Machine-learning estimates, not calculations

Task: estimate the ML-HSE06 result for Zn on Si's site next to interstitial N in diamond cubic Si (Fd-3m).
Answer: pair binding energy for (Zn_Si-N_i)^{0} formed from Zn_Si^{-} + N_i^{+} (energy released on pairing) 1.55 eV

Task: estimate the ML-HSE06 result for Mn_Zr–Mn_i in baddeleyite (O2Zr).
Answer: pair binding energy for (Mn_Zr-Mn_i)^{2+} formed from Mn_Zr^{0} + Mn_i^{2+} (energy released on pairing) 1.56 eV

Task: estimate the ML-predicted HSE06 result for Si_Ga–Te_As in zinc-blende AsGa (F-43m, No. 216).
Answer: pair binding energy for neutral pair from neutral constituents (energy released on pairing) -0.25 eV

Task: estimate the ML-predicted HSE06 result for Cu_Hf–Mg_Zr in ordered Hf0.5Zr0.5O2 (Pc, No. 7) (ordered alloy).
Answer: pair binding energy for neutral pair from neutral constituents (energy released on pairing) 1.38 eV

Task: estimate the ML-HSE06 result for Zn on Ga's site next to interstitial vanadium (V, which isn't a vacancy) in zinc-blende GaP (F-43m).
Answer: pair binding energy for neutral pair from neutral constituents (energy released on pairing) 2.31 eV

Task: estimate the surrogate HSE06 result for Ca on Al's site next to Mn on Al's site in wurtzite AlN (P63mc).
Answer: pair binding energy for EF at midgap (energy released on pairing) -0.2 eV

Q: What does ML-predicted HSE06 give for P_O–Zn_Ge in rutile GeO2?
A: The pair binding energy for (P_O-Zn_Ge)^{+} formed from P_O^{3+} + Zn_Ge^{2-} (energy released on pairing) is 3.52 eV.

Task: estimate the ML-HSE06 result for Al_i–O_i in sapphire (Al2O3).
Answer: pair binding energy for (Al_i-O_i)^{3+} formed from Al_i^{3+} + O_i^{0} (energy released on pairing) 0.61 eV

Task: estimate the estimated HSE06 result for hafnium-site indium neighboring the vanadium interstitial in zircon-type HfO4Si.
Answer: pair binding energy for (In_Hf-vanadium_i)^{2-} formed from In_Hf^{-} + vanadium_i^{-} (energy released on pairing) 0.02 eV

Task: estimate the ML-estimated HSE06 result for Nb_Cd–W_Cd in zinc-blende CdTe.
Answer: pair binding energy for EF at the VBM (energy released on pairing) -0.44 eV

Q: What does ML-estimated HSE06 give for Be_Ce–C_i in ceria (CeO2)?
A: The pair binding energy for (Be_Ce-C_i)^{2-} formed from Be_Ce^{2-} + C_i^{0} (energy released on pairing) is 2.18 eV.

Q: What does ML-HSE06 give for Sc_Ga–Cl_i in monoclinic Ga2O3?
A: The pair binding energy for (Sc_Ga-Cl_i)^{-} formed from Sc_Ga^{0} + Cl_i^{-} (energy released on pairing) is 0.58 eV.

Task: estimate the ML-HSE06 result for Fe_Zn–P_Ga in GaInO4Zn (P2/m, No. 10) (ordered alloy).
Answer: pair binding energy for neutral pair from neutral constituents (energy released on pairing) 0.13 eV

Q: What does estimated HSE06 give for Ag on Si's site next to interstitial Fe in 4H-SiC (P63mc)?
A: The pair binding energy for neutral pair from neutral constituents (energy released on pairing) is 3.05 eV.

Task: estimate the estimated HSE06 result for Au on C's site next to interstitial C in C (Fd-3m).
Answer: pair binding energy for (Au_C-C_i)^{3-} formed from Au_C^{2-} + C_i^{-} (energy released on pairing) 2.76 eV

Task: estimate the ML-estimated HSE06 result for N_O–Hf_i in ferroelectric orthorhombic HfO2.
Answer: pair binding energy for (N_O-Hf_i)^{7+} formed from N_O^{3+} + Hf_i^{4+} (energy released on pairing) -1.47 eV